Q: What does ML-r2SCAN meta-GGA give for Ti2CrCoPt2Al2 in P-4m2?
A: The Poisson's ratio ν is 0.280.

Q: What does ML-r²SCAN+U give for Mg3Mn3Fe3Co2F24 in R3?
A: The Poisson's ratio ν is 0.319.

Task: estimate the ML-r2SCAN meta-GGA result for Ni5BaSi2 in Immm, No. 71.
Answer: Poisson's ratio ν 0.279

Q: What does ML-r2SCAN meta-GGA give for HfTiMoRh in P4mm?
A: The Poisson's ratio ν is 0.362.

Task: estimate the ML-r2SCAN meta-GGA result for Co4Hf3Nb in Im-3m, No. 229.
Answer: Poisson's ratio ν 0.285

Task: estimate the ML-r²SCAN+U result for ZrNi2O4 in Fd-3m, No. 227.
Answer: Poisson's ratio ν 0.366

Q: What does ML-r2SCAN meta-GGA give for RhV3Nb4O21 in Fm-3m, No. 225?
A: The Poisson's ratio ν is 0.318.

Task: estimate the ML-r2SCAN meta-GGA result for Sc6Fe3Sb2AuC3 in P4/mmm.
Answer: Poisson's ratio ν 0.241

Task: estimate the ML-r²SCAN+rVV10 result for In6MgTe4 in P-1, No. 2.
Answer: Poisson's ratio ν 0.330

Task: estimate the ML-r2SCAN meta-GGA result for InIr4Zn8 in I4/mmm.
Answer: Poisson's ratio ν 0.310

Task: estimate the ML-r²SCAN+rVV10 result for Ag2TeS in Cmc21, No. 36.
Answer: Poisson's ratio ν 0.424

Q: What does ML-r²SCAN+rVV10 give for Ce4SnSb2 in I-42d?
A: The Poisson's ratio ν is 0.253.

Task: estimate the ML-r2SCAN meta-GGA result for Ni3Al3O10 in Cmmm, No. 65.
Answer: Poisson's ratio ν 0.267

Task: estimate the ML-r2SCAN meta-GGA result for Ga4Sr3Ge2 in C2/m, No. 12.
Answer: Poisson's ratio ν 0.179

Task: estimate the ML-r2SCAN meta-GGA result for AsNi4S8 in C2/m, No. 12.
Answer: Poisson's ratio ν 0.259

Q: What does ML-r2SCAN meta-GGA give for AlRhRuSc in F-43m, No. 216?
A: The Poisson's ratio ν is 0.300.